Surrogate-model predictions for known or invented materials (not first-principles results).

ML-HSE06 + spin-orbit coupling run on HgZnS (Hg content 62.5%)/In0.25Al0.75As0.625P0.375 heterostructure (substrate: Zn0.125Cd0.875Se(001)) (remark: this method failed a lab check) finished: band offset VBM(Hg0.625Zn0.375S) − VBM(In0.25Al0.75As0.625P0.375) = -0.4 eV
ML-HSE06 + spin-orbit coupling run on In0.25Ga0.75As0.9375P0.0625/Ge heterostructure (substrate: Ge0.875Sn0.125(001)) (remark: this method failed a lab check) finished: band offset VBM(In0.25Ga0.75As0.9375P0.0625) − VBM(Ge) = -0.6 eV